ML estimates:

At the ML-DFT-r2SCAN level, Sc₂Pd₈Au [C2/c, No. 15] shows an estimated bandgap of 0.00 eV.
At the ML-DFT-r2SCAN level, CsThF₅ [P-42m, No. 111] shows an estimated bandgap of 7.40 eV.
At the ML-DFT-r2SCAN level, Ti₃Ru₃PtAg [P2/m, No. 10] shows an estimated bandgap of 0.00 eV.
At the ML-DFT-r2SCAN level, La₃MnAlCoRh [C2/m, No. 12] shows an estimated bandgap of 0.00 eV.